Calculated results with some random noise added

When Ta on the Hf site adjacent to Mg on the Hf site in baddeleyite-type HfO$_2$ is calculated with approximate HSE, the charge-state transition level (2-/3-) referenced to the VBM is 5.61 eV.